A fitted model's guesses.

According to ML-r2SCAN with hybrid band edges, the interface between a-Ga0.5Ta0.5O1.45N0.36 and 4H-SiC (remark: a learned potential made the glass; this method failed a lab check) has an electron barrier of 0.1 eV. At the ML-r2SCAN with hybrid band edges level, the interface between a-Mg0.7Al0.3O1.59N0.18 and GaN (remark: a learned potential made the glass; this method failed a lab check) shows an electron barrier of 1.7 eV. According to ML-r2SCAN with hybrid band edges, the interface between a-Si0.7Sn0.3O2 and monolayer MoS2 (remark: a learned potential made the glass; this method failed a lab check) has an electron barrier of 0.9 eV. According to ML-r2SCAN with hybrid band edges, the interface between a-Hf2B2O7 and GaN (remark: a learned potential made the glass; this method failed a lab check) has an electron barrier of 2.8 eV. At the ML-r2SCAN with hybrid band edges level, amorphous Si0.9Zn0.1O1.9 on Si (remark: a learned potential made the glass; this method failed a lab check) shows an electron barrier of 2.6 eV. According to ML-r2SCAN with hybrid band edges, the interface between a-Al2Ca2O5 and GaN (remark: a learned potential made the glass; this method failed a lab check) has an electron barrier of 1.9 eV. At the ML-r2SCAN with hybrid band edges level, amorphous Y0.7Ti0.3O1.65 on Ge (remark: a learned potential made the glass; this method failed a lab check) shows an electron barrier of 2.2 eV. According to ML-r2SCAN with hybrid band edges, the interface between a-Lu0.5Ge0.5O1.5N0.17 and Ge (remark: a learned potential made the glass; this method failed a lab check) has an electron barrier of 1.9 eV. At the ML-r2SCAN with hybrid band edges level, the interface between a-Sm0.7B0.3O1.5 and GaN (remark: a learned potential made the glass; this method failed a lab check; 4f levels left out) shows an electron barrier of 2.0 eV. According to ML-r2SCAN with hybrid band edges, the interface between a-In0.8Er0.2O1.5 and monolayer MoS2 (remark: a learned potential made the glass; this method failed a lab check; 4f levels left out) has an electron barrier of -0.1 eV. According to ML-r2SCAN with hybrid band edges, the interface between a-Sn0.6P0.4O2.2 and GaAs (remark: a learned potential made the glass; this method failed a lab check) has an electron barrier of 0.2 eV. At the ML-r2SCAN with hybrid band edges level, the interface between a-Zr0.6Be0.4O1.37N0.15 and SiGe3 (remark: a learned potential made the glass; this method failed a lab check) shows an electron barrier of 1.9 eV.